1. La2ScTiSe6 [P21/c]: ML-r2SCAN shifted to the HSE06 gap direct optical absorption onset E_onset at 10 μm⁻¹ 2.11 eV
2. monoclinic BeSiPbS₄O₁₆ [Cm]: ML-r2SCAN shifted to the HSE06 gap direct optical absorption onset E_onset at 10 μm⁻¹ 7.06 eV
3. monoclinic Na₄SrTeO₆ [C2]: ML-r2SCAN shifted to the HSE06 gap direct optical absorption onset E_onset at 10 μm⁻¹ 5.34 eV
4. monoclinic Sr₆Sc₂Al₂Bi₂O₁₅ [P2₁/c]: ML-r2SCAN shifted to the HSE06 gap direct optical absorption onset E_onset at 10 μm⁻¹ 4.48 eV
5. orthorhombic NbI₂Cl₂ [Immm]: ML-r2SCAN+rVV10 shifted to the HSE06 gap direct optical absorption onset E_onset at 10 μm⁻¹ 2.54 eV
6. Na2SrO4(O2) [Immm]: ML-r2SCAN shifted to the HSE06 gap direct optical absorption onset E_onset at 10 μm⁻¹ 5.46 eV
7. Rb2Sr(TeO3)2 [R-3m]: ML-r2SCAN shifted to the HSE06 gap direct optical absorption onset E_onset at 10 μm⁻¹ 5.03 eV
8. hexagonal Li₈GeO₆ [P6₃cm]: ML-r2SCAN shifted to the HSE06 gap direct optical absorption onset E_onset at 10 μm⁻¹ 6.52 eV